Values estimated by a neural network for possibly hypothetical materials:

At the ML-r2SCAN0 level, Tm4Si2O7S3 (space group I41/amd) shows an electronic permittivity of 4.21.

At the ML-r2SCAN level, SrZnSb (space group R3) shows an electronic permittivity by r2SCAN of 15.2.